ML-r2SCAN+rVV10 gives Rb₃RhU₂S₆ [Pbcn] a predicted band gap of 0.26 eV. ML-DFT (r2SCAN) predicts that BiPO₄ [P2₁/c] has a total (electronic + ionic) dielectric constant of 40.3.